Estimates, from a fitted model

Columns: ML-estimated band gap [eV]; ML-estimated hardness H [GPa]; ML-estimated bulk modulus [gigapascals]; ML-estimated volume per atom [Å³]
In3PO3 = 1.4 5.6 94 17.0
Ce0.86Tm0.14O1.925 = 3.1 8.9 198 13.3
InGeTe = 0.70 2.11 31.4 30
Mo0.3W0.7S1.44Se0.56 [No. 187] = 1.9 5.4 56 18.5
KCa2Mn2SnSb5 = 0.39 2.21 32.7 29
Mg2GeS4 [Pnma] = 3.2 3.18 55 21
Se13HgIn8 = 1.5 1.79 34.6 28
Lu2HgSe4 = 1.3 1.99 64 27